Properties predicted by machine learning (not calculations)

At the ML-r2SCAN, with HSE06's ε∞ level, erbium pentaphosphate (space group #1) shows a total (electronic + ionic) dielectric constant of 5.84.